Machine-learning estimates, not calculations

estimated r2SCAN+rVV10 gives Ti2N(110) on a Ru2B3(10-12) substrate an ideal work of separation (W_sep) of 5.5 J m⁻².

estimated r2SCAN+rVV10 predicts that CoSi2(111) on a NbB2(0001) substrate has an ideal work of separation (W_sep) of 4.8 J m⁻².

estimated r2SCAN+rVV10 gives P63/mmc Mg(10-10) on Cmcm YSi(010) an ideal work of separation (W_sep) of 1.4 J m⁻².

estimated r2SCAN+rVV10 gives VNi3(101) on a NbSi2(10-11) substrate an ideal work of separation (W_sep) of 5 J m⁻².

estimated r2SCAN+rVV10 predicts that Fm-3m ScB12(100) on Fm-3m ZrB12(100) has an ideal work of separation (W_sep) of 5.8 J m⁻².

estimated r2SCAN+rVV10 gives Ag2O(110) on a LiC(101) substrate an ideal work of separation (W_sep) of 1.3 J m⁻².

estimated r2SCAN+rVV10 predicts that Au(111) on a Ni3Si(111) substrate has an ideal work of separation (W_sep) of 2.8 J m⁻².

estimated r2SCAN+rVV10 predicts that Pnma Sb2S3(100) on Fm-3m Cs2PbCl6(100) has an ideal work of separation (W_sep) of 0.2 J m⁻².

estimated r2SCAN+rVV10 predicts that β-W(100) on a NiSb2(110) substrate has an ideal work of separation (W_sep) of 3.8 J m⁻².

estimated r2SCAN+rVV10 gives NdPt2(100) on a SrHg(100) substrate an ideal work of separation (W_sep) of 2.3 J m⁻².

estimated r2SCAN+rVV10 gives TaNi2(112) on an YbHg(100) substrate an ideal work of separation (W_sep) of 2.9 J m⁻².

estimated r2SCAN+rVV10 gives Im-3m V(110) on Pmmn Cu3Al(021) an ideal work of separation (W_sep) of 3.9 J m⁻².

estimated r2SCAN+rVV10 gives TaAs(101) on a Mo3B2(201) substrate an ideal work of separation (W_sep) of 3.7 J m⁻².

estimated r2SCAN+rVV10 gives P63/mcm Mn5Ge3(10-10) on Fm-3m Co(110) an ideal work of separation (W_sep) of 3.6 J m⁻².

estimated r2SCAN+rVV10 predicts that SrSb2O6(10-11) on a CaIn2P2(0001) substrate has an ideal work of separation (W_sep) of 1.6 J m⁻².

estimated r2SCAN+rVV10 gives Hf3Ge2(110) on a TiGa3(112) substrate an ideal work of separation (W_sep) of 3.1 J m⁻².

estimated r2SCAN+rVV10 predicts that MgPdF6(01-12) on a CdP2(010) substrate has an ideal work of separation (W_sep) of 1.5 J m⁻².

estimated r2SCAN+rVV10 gives P42/mnm CoGa3(111) on P6/mmm TaB2(10-11) an ideal work of separation (W_sep) of 2.2 J m⁻².

estimated r2SCAN+rVV10 gives Cmce CoGe2(201) on P63/mmc Re(10-10) an ideal work of separation (W_sep) of 3.8 J m⁻².

estimated r2SCAN+rVV10 gives Pm-3m YMg(100) on I4/mmm TiGa3(101) an ideal work of separation (W_sep) of 2.8 J m⁻².

estimated r2SCAN+rVV10 predicts that Hf5Te4(100) on a Rb2S(110) substrate (remark: this method failed a lab check: work of separation) has an ideal work of separation (W_sep) of 0.6 J m⁻².

estimated r2SCAN+rVV10 gives Cr(110) on an AgAlSe2(101) substrate (remark: this method failed a lab check: work of separation) an ideal work of separation (W_sep) of 1.9 J m⁻².

estimated r2SCAN+rVV10 gives P-3m1 Co2AlSi2(11-20) on P63/mmc Hf(0001) an ideal work of separation (W_sep) of 4.2 J m⁻².

estimated r2SCAN+rVV10 predicts that Cu2CdSiTe4(001) on a Na2PtO2(001) substrate has an ideal work of separation (W_sep) of 0.5 J m⁻².

estimated r2SCAN+rVV10 gives Ti3AlN(110) on a Ta5B6(010) substrate an ideal work of separation (W_sep) of 5.2 J m⁻².

estimated r2SCAN+rVV10 gives I4/mcm Mo2B(211) on I4/mmm Pt2Si(112) an ideal work of separation (W_sep) of 3.8 J m⁻².

estimated r2SCAN+rVV10 gives LuRh2(100) on a TbAs(100) substrate an ideal work of separation (W_sep) of 2.4 J m⁻².

estimated r2SCAN+rVV10 predicts that a Cu3Au(111)/Ta2O5(110) (B-type pentoxide type) stack (remark: this method failed a lab check: a work of adhesion's change between two substrates) has a separation work of 1 J m⁻².

estimated r2SCAN+rVV10 gives P4/nmm AcOCl(001) on F-43m InP(100) an ideal work of separation (W_sep) of 0.7 J m⁻².

estimated r2SCAN+rVV10 predicts that Pd2Si(10-10) on a KI(110) substrate (remark: this method failed a lab check: work of separation) has an ideal work of separation (W_sep) of 0.6 J m⁻².

estimated r2SCAN+rVV10 predicts that Ru2Si(100) on a SrMg2Sb2(0001) substrate (remark: this method failed a lab check: work of separation) has an ideal work of separation (W_sep) of 2.4 J m⁻².

estimated r2SCAN+rVV10 predicts that Fe(110) on a Sr2PdO3(001) substrate (remark: this method failed a lab check: work of separation) has an ideal work of separation (W_sep) of 0.8 J m⁻².